Er3Pt3Ga8 (Immm) by ML-r²SCAN → bulk modulus divided by modulus of rigidity 1.93